Surrogate-model predictions

surrogate r²SCAN+rVV10 predicts that Ti3AlC2 (0001) (P63/mmc) on TiAl3 (001) (I4/mmm) has an interface separation energy of 4.45 J m⁻².
surrogate r²SCAN+rVV10 predicts that Co2MnSn (111) (Fm-3m) on Si2N2O (110) (Cmc21) (remark: this method failed a lab check: work of separation) has an interface separation energy of 2.44 J m⁻².
surrogate r²SCAN+rVV10 predicts that AgAlS2 (101) (I-42d) on ZnSe (110) (F-43m) has an interface separation energy of 0.43 J m⁻².
surrogate r²SCAN+rVV10 gives TaON (100) (P21/c) on Sr3SiO (010) (Pnma) an interface separation energy of 1.98 J m⁻².
surrogate r²SCAN+rVV10 predicts that ZrRh3 (100) (Pm-3m) on Ag (111) (Fm-3m) has an interface separation energy of 2.94 J m⁻².
surrogate r²SCAN+rVV10 gives Ta5B6 (010) (Cmmm) on RhSi (110) (P213) an interface separation energy of 3.97 J m⁻².
surrogate r²SCAN+rVV10 gives Ta3B2 (110) (P4/mbm) on SrAu2O4 (112) (I41/a) (remark: this method failed a lab check: work of separation) an interface separation energy of 6.13 J m⁻².
surrogate r²SCAN+rVV10 gives Li2CeP2 (0001) (P-3m1) on WS2 (0001) (P63/mmc) an interface separation energy of 0.38 J m⁻².
surrogate r²SCAN+rVV10 gives Ba2MgWO6 (100) (Fm-3m) on CaGeN2 (001) (I-42d) an interface separation energy of 2.6 J m⁻².
surrogate r²SCAN+rVV10 predicts that the interface between Ir (111) and La-terminated X1 oxyorthosilicate-structured La2SiO5 (010) (remark: this method failed a lab check: a work of adhesion's change between two substrates) has a work of interfacial separation per unit area of 1.08 J m⁻².
surrogate r²SCAN+rVV10 gives C (110) (Fd-3m) on P2O5 (100) (Pnma) an interface separation energy of 0.25 J m⁻².
surrogate r²SCAN+rVV10 predicts that MoP (10-10) (P-6m2) on PtGe2 (101) (Pnnm) has an interface separation energy of 2.08 J m⁻².
surrogate r²SCAN+rVV10 predicts that NbTe4 (111) (P4/mcc) on NaBiO3 (0001) (R-3) (remark: this method failed a lab check: work of separation) has an interface separation energy of 0.31 J m⁻².
surrogate r²SCAN+rVV10 predicts that P4/mcc NbTe4(100) on Ibam Ti6Ge5(011) has an interface separation energy of 1.89 J m⁻².
surrogate r²SCAN+rVV10 predicts that P4/nmm LaOF(101) on R-3m RbSmS2(0001) has an interface separation energy of 0.25 J m⁻².
surrogate r²SCAN+rVV10 predicts that I-42d CuInTe2(001) on F-43m AlP(100) has an interface separation energy of 1.72 J m⁻².